Machine-learning estimates, not calculations

Within ML-predicted r2SCAN+rVV10, P21/m TaSe3(001) on Fm-3m Cs2ZrCl6(110) (remark: this method failed a lab check: work of separation) is found to have a W_sep of 0.2 J/m^2.
Within ML-predicted r2SCAN+rVV10, the NiSi(011)/TaNi2(001) interface is found to have a W_sep of 4.1 J/m^2.